ML-DFT-r2SCAN gives Zn2TiHf3 in P4mm an interband ε2 (1.5 eV) of 22.3.
ML-DFT-r2SCAN predicts that Cu2Ni4Y3 in C2/m has a longitudinal sound speed of 4.63 km/s.
ML-DFT-HSE06 gives a TiO5Se(010) slab in C2/c (from the bulk band edges) an electron affinity of 5.25 eV.
ML-DFT-r2SCAN gives PtSr6Si2 in P21/c a rms Fermi velocity of 2.05 ×10⁵ m/s.
ML-DFT-r2SCAN gives CuRu3Pt2Te4 in P-4m2 an elastic constant (C12) of 99 GPa.
ML-r²SCAN+rVV10 gives Mo3CsTe3 in P63/m a states at the Fermi level of 0.076 per eV per atom.
ML-DFT-r2SCAN gives ZrBi2MgSe6 in R3 a total infrared intensity of 5335 km/mol.
ML-DFT-r2SCAN gives alpha-ADN (N4H4O4) a strongest infrared line of 2792 cm-1.
ML-DFT-r2SCAN predicts that GaCuMgLa in Imm2 has a least unscreened plasma energy over polarisations of 3.32 eV.
ML-DFT-HSE06 gives Tl2Pb(PO4)2 in P-3 an estimated band gap with spin-orbit coupling of 4.18 eV.
ML-r²SCAN+U shifted to the HSE06 gap predicts that SeZrO4 in I-4m2 has a refractive index at long wavelengths of 1.98.
ML-r²SCAN+U predicts that MnGeAs2O8F2 in P-1 has a zero point energy of 77 meV/atom.
ML-DFT-r2SCAN gives BeBi2O4 in Fddd a total infrared intensity of 8170 km/mol.
ML-r²SCAN + spin-orbit coupling predicts that strontium tellurate in I41/a has a conduction spin splitting coefficient α of 0.0000 eV Å.
ML-r²SCAN+rVV10 predicts that AgInTeS in I212121 has a widest phonon gap of 55 cm-1.
ML-r²SCAN+rVV10 gives YTl3Te3 in P21/m an estimated least direct gap with spin-orbit coupling of 1.04 eV.
ML-r²SCAN+U predicts that MoWMgO6 in P-31c has an estimated least direct gap of 1.50 eV.
ML-HSEsol, of the electrons alone, at long wavelengths gives CdCa2Te3 in Pnma a refractive index of 2.60.
ML-r²SCAN+rVV10 gives Au3RuP3 in P21/m a resistivity times mean free path of 24.7 ×10⁻¹⁶ Ω m².
ML-DFT-r2SCAN predicts that AlSb3 in Im-3 has an electron polaron mass of 0.204 m_e.
ML-r²SCAN+rVV10 gives Au (111) on Zr-terminated Zr2SnC (0001) a spacing of 2.33 Å.
ML-DFT-r2SCAN gives cubic terbium trihydride a sunlight absorbed by an opaque piece of 58.0 %.
ML-r²SCAN+rVV10 shifted to the HSE06 gap predicts that PaLiCsCl6 in P-31c has a refractive index at long wavelengths of 1.61.
ML-r²SCAN+rVV10 shifted to the HSE06 gap gives C12H12AgNO3S in P21 an efficiency of an ideal solar cell 0.5 μm thick by direct absorption of 0.1 %.